Machine-learning estimates, not calculations

crystal, space group, case, method, remark, result
β-Ga₂O₃, C2/m, Nb(Ga)–Ca(Ga) pair, ML-HSE06, -, association energy for Ca(Ga)⁻ + Nb(Ga)⁺ → (Ca(Ga)–Nb(Ga))⁰ (positive if bound) 0.54 eV
C, Fd3̄m, "Cl–vacancy pair moving on the C sublattice, diamond-cubic, net charge 0", estimated HSE06, -, migration barrier 6.69 eV
zinc-blende GaAs, F-43m, C on Ga's site next to interstitial Li, ML-estimated HSE06, shallow levels aren't counted, (2+/0) CTL above the VBM 0.79 eV
α-quartz SiO₂, P3₂21, Y(Si)–C(O) pair, estimated HSE06, shallow levels aren't counted, (3+/+) CTL above the VBM 1.64 eV
CdTe, F4̄3m, "Mn–vacancy pair moving on the Cd sublattice, zinc-blende, doubly negative", surrogate r2SCAN, -, migration barrier 1.15 eV
monoclinic HfO2, P21/c, Fe on Hf's site next to P on O's site, ML-predicted HSE06, -, association energy for Fermi level at the host's own trapped hole's level (positive if bound) 0.87 eV
rhombohedral LaAlO₃, R3̄c, Crᵢ–Ca(La) pair, ML-estimated HSE06, -, association energy for Fermi energy at mid-gap (positive if bound) 0.75 eV
ZnTe, F4̄3m, Clᵢ–Mn(Zn) pair, ML-predicted HSE06, -, association energy for neutral pair from neutral constituents (positive if bound) 0.53 eV
wurtzite AlN, P6₃mc, Hᵢ–La(Al) pair, ML-predicted HSE06, -, association energy for La(Al)⁰ + Hᵢ⁻ → (La(Al)–Hᵢ)⁻ (positive if bound) 0.34 eV
zircon-type ZrSiO₄, -, v(Si)–In(Si) pair, estimated HSE06, -, association energy for neutral pair from neutral constituents (positive if bound) 1.2 eV
diamond cubic Si, -, substitutional vanadium dopant next to a substitutional S dopant, surrogate HSE06, -, association energy for Fermi energy at mid-gap (positive if bound) 1.61 eV
monoclinic ZrO2, P21/c, N on O's site next to interstitial Li, surrogate HSE06, -, association energy for Fermi energy at mid-gap (positive if bound) 0.37 eV